According to ML-DFT (r2SCAN), PdTa2B2 [I4/mmm] has a width of the energy range where the principal components of Re ε differ in sign of 0.000 eV. According to ML-r2SCAN+U+rVV10, Mn2K3Br2Cl5 [I4/mmm] has a spacing between the uppermost valence band and the next one of like spin of 0.002 eV.